compound & symmetry & case & method & remark & result \\
\hline
CsNaSiSe$_2$S & C2/m, #12 & - & ML-r2SCAN+rVV10 shifted to the HSE06 gap & - & direct absorption at 589 nm 0.0 per μm \\
InGaP$_2$(100) surface & P$\bar{4}$m2, #115 & from the bulk band edges & ML-r²SCAN & - & electron affinity 3.99 eV \\
Pt$_2$Si & R$\bar{3}$m, #166 & - & ML-r²SCAN & - & interband ε2 (2 eV) 18.7 \\
SrAs & P$\bar{6}$2m, #189 & oxygen atom occupying an arsenic lattice site, growth conditions most conducive to defect formation & ML-r2SCAN+rVV10 with HSE06 band edges & further charges may be stable & formation energy with Fermi level at valence band top (charge -1) 1.98 eV \\
SrCu$_6$Ga$_2$ & P4/mmm, #123 & - & ML-r²SCAN & - & Young's modulus 90 GPa \\
GeBi$_2$WSO$_{10}$ & Pnna, #52 & - & ML-r2SCAN shifted to the HSE06 gap & - & efficiency of an ideal solar cell 0.5 μm thick by direct absorption 0.3 % \\
La$_2$YTaO$_7$ & Cmcm, #63 & - & ML-r2SCAN shifted to the HSE06 gap + SOC & - & refractive index at 589 nm (along c) 2.08 \\
Ag$_2$GeF$_6$ & P4$_2$/mnm, #136 & - & ML-r²SCAN & - & elastic constant (C66) 17.6 GPa \\